Estimated by a model fitted to DFT

compound & space group & case & method & remark & result \\
\hline
cubic In2O3 & - & complex formed by an O-on-In antisite and interstitial Cu & ML-HSE06 hybrid DFT & shallow levels aren't counted & (+1/0) defect level above the top of the valence band 2.02 eV \\
alpha-Al2O3 & R-3c & Ga on Al's site next to I on O's site & ML-HSE06 hybrid DFT & - & pair binding energy for E_F = E_v + E_g/2 (> 0 is attractive) 0.31 eV \\
BN & F-43m, cubic & La diffusing interstitially, zinc-blende, q=+3 & ML-predicted r2SCAN meta-GGA & - & migration barrier 2.97 eV \\
Rh & Fm-3m, cubic & migration of the Re_Rh–V_Rh pair, fcc & ML-predicted r2SCAN meta-GGA & - & migration barrier 2.01 eV \\
InGaZnO4 & P2/m, monoclinic & complex formed by substitutional Ag on the In site and substitutional Zr on the Ga site, compositionally ordered alloy & estimated HSE06 hybrid DFT & shallow levels aren't counted & (+2/+1) defect level above the top of the valence band 0.05 eV \\
cubic Sc2O3 & Ia-3 & Li on Sc's site next to Ti on Sc's site & ML-predicted HSE06 hybrid DFT & - & pair binding energy for Li_Sc[0] + Ti_Sc[+1] -> (Li_Sc–Ti_Sc)[+1] (> 0 is attractive) 0.31 eV \\
wurtzite AlN & P63mc & Ga on N's site next to interstitial Ni & estimated HSE06 hybrid DFT & - & pair binding energy for Ga_N[-1] + Ni_i[0] -> (Ga_N–Ni_i)[-1] (> 0 is attractive) 1.01 eV \\
zinc-blende SiGe & F-43m, cubic & complex formed by substitutional B on the Si site and interstitial vanadium, compositionally ordered alloy & ML-HSE06 hybrid DFT & - & pair binding energy for p-type limit, E_F = E_v (> 0 is attractive) 0.9 eV \\
2H-MoS2 & P63/mmc & N on S's site next to Zr on Mo's site & ML-estimated HSE06 hybrid DFT & - & pair binding energy for N_S[0] + Zr_Mo[-2] + h⁺ -> (N_S–Zr_Mo)[-1] (> 0 is attractive) 0.62 eV \\
GaP & F-43m & N migration by the vacancy mechanism, zinc-blende, on P's site, paired with a vacancy of P, charge -3 & ML-estimated HSE06 hybrid DFT & - & migration barrier 3.06 eV \\
HfZrO4 & Pc, monoclinic & complex formed by substitutional Si on the Hf site and substitutional Sr on the Zr site, compositionally ordered alloy & surrogate HSE06 hybrid DFT & - & pair binding energy for neutral pair from neutral constituents (> 0 is attractive) 1.6 eV \\
zircon-type ZrSiO4 & - & complex formed by substitutional F on the O site and interstitial Cr & ML-HSE06 hybrid DFT & shallow levels aren't counted & (+3/+2) defect level above the top of the valence band 2.66 eV \\
cubic Y2O3 & - & complex formed by substitutional Ca on the Y site and substitutional Zn on the Y site & estimated HSE06 hybrid DFT & - & pair binding energy for neutral pair from neutral constituents (> 0 is attractive) 0.96 eV \\
m-HfO2 & - & complex formed by substitutional As on the O site and substitutional Mg on the Hf site & ML-estimated HSE06 hybrid DFT & - & pair binding energy for E_F = E_v + E_g/2 (> 0 is attractive) 0.73 eV \\
Si3N4 & P63/m & Cr migration by the interstitial mechanism, β-phase, charge 0 & ML-estimated r2SCAN meta-GGA & - & migration barrier 0.45 eV \\
GeO2 & P42/mnm & W migration by the interstitial mechanism, rutile, charge +1 & surrogate HSE06 hybrid DFT & - & migration barrier 1.74 eV \\
LaAlO3 & R-3c & Br migration by the interstitial mechanism, rhombohedral, charge +1 & ML-HSE06 hybrid DFT & - & migration barrier 1.64 eV \\
4H-SiC & P63mc & Cl on C's site next to N on C's site & ML-HSE06 hybrid DFT & - & pair binding energy for Cl_C[-1] + N_C[+1] + e⁻ -> (Cl_C–N_C)[-1] (> 0 is attractive) 0.82 eV \\
ZrO2 & P42/nmc, tetragonal & La diffusing interstitially, tetragonal, q=+3 & surrogate HSE06 hybrid DFT & - & migration barrier 2.92 eV \\
low quartz (SiO2) & - & complex formed by substitutional Be on the Si site and substitutional P on the Si site & surrogate HSE06 hybrid DFT & - & pair binding energy for Be_Si[0] + P_Si[+1] -> (Be_Si–P_Si)[+1] (> 0 is attractive) 0.58 eV \\
tetragonal SrTiO3 & I4/mcm & C on Ti's site next to Zr on Ti's site & ML-predicted HSE06 hybrid DFT & - & pair binding energy for Fermi level at the host's own trapped hole's level (> 0 is attractive) -0.01 eV \\
HfSiO4 & I41/amd & I migration by the interstitial mechanism, zircon-type, charge +1 & surrogate HSE06 hybrid DFT & - & migration barrier 0.38 eV \\
zinc-blende InP & F-43m, cubic & complex formed by interstitial H and interstitial K & ML-estimated HSE06 hybrid DFT & - & pair binding energy for H_i[-1] + K_i[+1] -> (H_i–K_i)[0] (> 0 is attractive) 0.68 eV \\
YF3 & Pnma & Co migration by the interstitial mechanism, orthorhombic, charge +2 & surrogate r2SCAN meta-GGA & - & migration barrier 1.74 eV \\